Neither calculated nor measured, every value below is a machine-learned model's estimate of what the named method would find. Some random noise has been added.

The ML-HSE06 prediction for the neutral-pair binding energy (positive when the pair is more stable than its separate neutral parts) of the nearest-neighbour configuration of a single Ru interstitial and a single vanadium interstitial in anatase TiO2 is 1.3 eV.
In this work, the pair binding energy (neutral charge states, negative if unbound) for a single In vacancy and the Au_In substitutional defect on neighbouring sites in bixbyite In2O3 at the ML-HSE06 level is 1.11 eV.
System: the nearest-neighbour configuration of the Ta_Ga substitutional defect and Ag at an interstitial site in InGaAs2; functional: ML-HSE06; neutral complex binding energy: about 0.58 eV.
System: an extra Cr atom between lattice sites directly beside the Ni_i defect in β-Ga2O3; functional: ML-HSE06; pair binding energy (neutral charge states, negative if unbound): 1.23 eV.
The table lists the ML-HSE06 pairing energy (isolated neutral defects minus neutral pair, positive if bound) for a pair of adjacent defects in SrTiO3 (I4/mcm) comprising one Ru atom in place of a host Sr atom and Ca substituting for Ti as 3.1 eV.
Note on an interstitial Zn atom immediately neighbouring a single Co atom replacing Mg in rock-salt MgO: neutral complex binding energy with ML-HSE06 is 4.0 eV.
For ZrO2 with one Se atom in place of a host O atom sitting right next to Cl substituting for O, we find the ML-HSE06 complex binding energy (sum of the two neutral formation energies minus that of the neutral pair) to be -0.2 eV.
For the Cl-on-O substitution directly beside the Cl interstitial in GeO2 (P42/mnm), the neutral-pair binding energy (positive when the pair is more stable than its separate neutral parts) expected from ML-HSE06 is 1.75 eV.
ML-HSE06 neutral-state binding energy for the nearest-neighbour pair of F substituting for Se and one Al atom adsorbed on the sheet in monolayer MoSe2: 1.6 eV.
With ML-HSE06, the neutral-pair binding energy (positive when the pair is more stable than its separate neutral parts) for a single W atom replacing Zn as a nearest neighbour of an extra N atom between lattice sites in ZnS is about 5.1 eV.
